This document contains no calculations or measurements, only machine-learned estimates of what each named method would give. Some random noise has been added.

ML-predicted r2SCAN predicts the best-site segregation energy for Bi on the Si sublattice at the interface of Na on SiGe(001) (remark: an idealized interface) to be -0.9 eV.
Here the segregation energy per dopant atom for one Be atom in place of a host Si atom placed at the CuAl (relaxed from COD 9017528)-on-Si(111) interface (remark: an idealized interface) is given by ML-predicted r2SCAN as about -1.6 eV.
Within the ML-predicted r2SCAN approximation, the dopant segregation energy for an extra Nb atom between lattice sites at the interface of SiGe(001) with an overlayer of Ga (remark: an idealized interface) takes the value -1.83 eV.
As for the complex formed when W at an interstitial site joins a vacancy whose nearest neighbours include two Te in germanium, the interstitial detachment energy (cost of moving the added interstitial far from the cluster, all species neutral) with ML-predicted HSE06 comes out at 2.3 eV.
Note that the ML-predicted r2SCAN segregation energy (best interface site versus semiconductor bulk, negative values favour pile-up) for the Ga-on-Si substitution located at the Si(111)/CuZn boundary (remark: an idealized interface) is -1.0 eV.
For an interface holding H at 0.38 monolayer coverage between Ir(111) and CaWO$_{4}$(001) (remark: not checked against measurements), we find the ML-predicted r2SCAN work of separation (relaxed, with the impurity staying on whichever surface gives the lower energy) to be about 0.1 J/m2.
Estimated pair binding energy (positive means attraction) for neutral pair from neutral constituents for Sb(N)–Zr(i) in GaN (ML-predicted HSE06): 0.9 eV.
Note that the ML-predicted HSE06 binding energy Eb for neutral defects (positive = bound) for Sb on Al's site next to Sb on As's site in zinc-blende AlAs (F-43m) is about 0.76 eV.
Using ML-predicted r2SCAN+rVV10, we find that the work of separation (relaxed, with the impurity staying on whichever surface gives the lower energy) for Rh(001) on B-ended NbB$_{2}$(0001) with S at an areal density of 8.6 nm^-2 where the two meet (remark: this method has passed no lab check, and failed one on pairs that react) is about 0.6 J/m2.
For reference, the ML-predicted r2SCAN interface segregation energy (referenced to the dopant inside the semiconductor, negative if the best interface site attracts it) for N substituting for Si at the interface between YGe and Si(001) (remark: an idealized interface) is -2.1 eV.
For a vacancy decorated with two B and one Al on adjacent substitutional sites in diamond-cubic Ge (No. 227), the ML-predicted HSE06 overall cluster binding energy (all species neutral, positive when more stable than the fully separated parts) is 1.2 eV.
ML-predicted HSE06 | the (Sn_Ge + N_i) complex in Ge (germanium) | E_b (positive if bound) for neutral defects | 0.3 eV
For reference, the ML-predicted HSE06 binding energy (positive if they attract) (between neutral defects) for a substitutional phosphorus atom paired with interstitial cobalt in silicon-I is about 0.58 eV.
In the case of interstitial Au at the boundary between Ge(110) and a film of CoSi$_{2}$ (remark: an idealized interface), the segregation energy per dopant atom from ML-predicted r2SCAN is -1.8 eV.
With exchange and correlation described by ML-predicted r2SCAN+rVV10, the work of adhesion (energy per area to part the interface into relaxed surfaces, leaving the impurity where the energy is lower) for tetragonal zirconia-structured HfO$_{2}$(101) coated with In(101), with 1.17 ML of F at the boundary (remark: this method failed a lab check: a work of adhesion's change between two substrates) is about 1.35 J/m2.
The ML-predicted HSE06 value of the binding energy (positive if they attract) (between neutral defects) for the Fe(Ge)-Cu(Ge) associate in Ge is 0.2 eV.
In ML-predicted HSE06, the E$_{b}$ (energy cost of separating the pair) for neutral pair from neutral constituents associated with C in an interstitial position neighboring Pd in an interstitial position in diamond cubic silicon (Fd$\bar{3}$m) is 1.00 eV.
